{"formula": "P₂SmTe₂", "sg": "Pnma", "case": "(210) surface", "xc": "ML-r²SCAN", "adsorption energy of Cl by r2SCAN [eV]": -1.1}
{"formula": "NiWO₄·H₂O", "sg": "C2/c", "xc": "ML-r2SCAN+U", "formation energy [eV per atom]": -1.6}
{"formula": "a-NbNH (atomic ratio Nb:N:H = 72:9:19, ρ = 1.798 g/cm³)", "xc": "ML-r2SCAN+rVV10", "remark": "a learned potential made the glass", "Young's modulus [GPa]": 125}
{"formula": "amorphous Hf55Co45 oxynitride with 45% N", "xc": "ML-r2SCAN with HSE06's shift", "remark": "a learned potential made the glass; this method failed a lab check", "predicted Tauc gap [eV]": 3.1}
{"formula": "P6₃/mmc Ta₄AlC₃(0001) on top of F4̄3m InP(110)", "xc": "ML-r2SCAN+rVV10", "remark": "this method failed a lab check", "work of separation [J/m²]": 2.8}
{"formula": "SSeTh", "sg": "Pnma", "xc": "ML-r²SCAN", "formation energy [eV per atom]": -2.2}
{"formula": "NaCoTiO4", "sg": "Pmmn", "case": "interstitial Co, in the growth that favours it most", "xc": "ML-r2SCAN with HSE06 band edges", "remark": "further charges may be stable", "formation energy with Fermi level in mid gap [eV]": 2.6}
{"formula": "P3̄m1 BaMg₂Sb₂(0001) on top of P4̄m2 AlInAs₂(001) [zincblende (100)]", "xc": "ML-r2SCAN+rVV10", "remark": "this method failed a lab check", "work of separation [J/m²]": 1.0}
{"formula": "W(110) on top of tetragonal zirconia-type ZrO₂(101)", "xc": "ML-r2SCAN+rVV10 with HSE06 band edges", "electron barrier [eV]": 1.6}
{"formula": "Cmce CoGe₂(201) on top of P6₃/mmc GaSe(0001)", "xc": "ML-r2SCAN+rVV10", "remark": "this method failed a lab check", "work of separation [J/m²]": 0.3}
{"formula": "PbTiO₃/BaSnO₃ heterostructure on a (001) PbHfO₃ substrate", "xc": "an ML model of a dielectric-dependent hybrid + SOC", "remark": "this method failed a lab check", "electron barrier from the first layer into the second [eV]": -0.7}
{"formula": "Nb₂O₇Sr₂", "sg": "Cc", "xc": "ML-r²SCAN", "static dielectric constant": 72}
{"formula": "AsIn₆P₅", "sg": "P31m", "xc": "ML-r2SCAN+rVV10", "mean electron effective mass [electron masses]": 0.08}
{"formula": "P63/mmc Mg(0001) on P63mc AlN(10-10), fit 2", "xc": "ML-r2SCAN+rVV10 with HSE06 band edges", "remark": "this method failed a lab check", "electron barrier [eV]": 2.7}
{"formula": "O₁₁Ta₂TiTl₂W", "sg": "P1̄", "case": "(123̄) surface", "xc": "ML-r²SCAN", "surface energy [J/m²]": 0.7}
{"formula": "HfB₂/BeTe(001) Schottky junction", "xc": "ML-r2SCAN with HSE06 band edges", "remark": "this method failed a lab check", "electron barrier [eV]": 1.4}